Machine-learning estimates, not calculations

- monoclinic hafnium oxide in No. 14, hydrogen–silicon defect pair (H_i–Si_O): ML-estimated HSE06 binding energy (positive if they attract) (Si_O(+6) + H_i(+1) → Si_O–H_i(+7)) -1.27 eV
- monoclinic HZO in No. 7, rhenium–magnesium defect pair (Re_Hf–Mg_Hf), ordered alloy: ML-HSE06 binding energy (positive if they attract) (Mg_Hf(-2) + Re_Hf(+1) → Mg_Hf–Re_Hf(-1)) 0.42 eV
- 4H-silicon carbide, lithium–carbon defect pair (Li_i–C_Si): ML-predicted HSE06 binding energy (positive if they attract) (Fermi level at the valence band's top) 0.56 eV
- hexagonal gallium nitride, vacancy–sulfur defect pair (Vac_Ga–S_N): surrogate HSE06 binding energy (positive if they attract) (S_N(+1) + v_Ga(-2) → S_N–v_Ga(-1)) 2.58 eV
- alpha-alumina in No. 167, tantalum–iron defect pair (Ta_Al–Fe_Al): surrogate HSE06 (remark: shallow levels aren't counted) transition level above valence band (-1/-2) 7.28 eV